Machine-learning estimates, not calculations

Formula; Functional; Remark; Work of separation [J/m²]
ZnTe (111)A with a Cu (111) overlayer; ML-estimated r2SCAN+rVV10; this method failed a lab check: work of separation; 1.1